Estimates for ideal, clean interfaces

ML-estimated r2SCAN+rVV10 predicts that Amm2 BaTiO3(100) on Cmc21 Sr2Nb2O7(010) has a work of separation of 1.21 J/m².

ML-estimated r2SCAN+rVV10 gives cubic AlAs(100) grown on cubic Si(110) a work of separation of 2.36 J/m².

ML-estimated r2SCAN+rVV10 gives hexagonal YCu5(10-10) grown on cubic ThO2(111) (remark: this method failed a lab check: work of separation) a work of separation of 1.16 J/m².

ML-estimated r2SCAN+rVV10 gives hexagonal Hf(0001) grown on orthorhombic CaSnO3(010) (remark: this method failed a lab check: work of separation) a work of separation of 4.66 J/m².

ML-estimated r2SCAN+rVV10 predicts that Ga(010) on OsO2(101) (rutile structure) (remark: this method has passed no lab check, and failed one on pairs that react) has a work of separation of 2.19 J/m².

ML-estimated r2SCAN+rVV10 gives tetragonal W5Si3(110) grown on hexagonal MoC(11-20) a work of separation of 4.59 J/m².

ML-estimated r2SCAN+rVV10 predicts that tetragonal MoB(001) grown on orthorhombic AgCu2PS4(010) (remark: this method failed a lab check: work of separation) has a work of separation of 1.5 J/m².

ML-estimated r2SCAN+rVV10 gives trigonal PtSe2(0001) grown on cubic ScS(100) a work of separation of 0.85 J/m².